Values estimated by a neural network.

At the ML-r2SCAN level, non-crystalline P–N (65 at.% P and 35 at.% N, 2.540 g/cc) (remark: a learned potential made the glass) shows a static dielectric constant of 12.3. At the ML-r2SCAN level, Y14GaNi7Au (#1) shows a phonon-limited resistivity at 300 K of 221 μΩ cm. According to an ML model of a dielectric-dependent hybrid + SOC, a BaGe0.5Hf0.5O3/YScO3 heterostructure grown on Ba0.5Pb0.5Sn0.5Ti0.5O3(001) (remark: this method failed a lab check) has a hole barrier from the first layer into the second of -0.37 eV. At the ML-r2SCAN level, Na3Li9UN6 (P21) shows a formation energy of -0.64 eV/atom. According to ML-r2SCAN+rVV10, a bilayer of Mg2Tl2Se5 (remark: this method failed a lab check) has a work of separation of 0.284 J/m². At the ML-HSE06 on a learned potential's paths level, Ga migration by the vacancy mechanism in Mg2Ga5SnGeP9 (I-4) (charge: 2, path: the easiest) shows a migration barrier of 1.69 eV. According to ML-r2SCAN, an amorphous SiO2/HfO2 stack with an oxide layer whose cations are 75% dysprosium and 25% polonium (remark: a learned potential made the glass; this method failed a lab check; the HfO2 is largely crystalline) has a threshold shift of -0.684 V. According to ML-r2SCAN with HSE06 band edges, antisite Sc on the Ge sublattice in pyrochlore Sc2Ge2O7 (remark: further charges may be stable) has a transition level above valence band (0/-1) of 1.09 eV.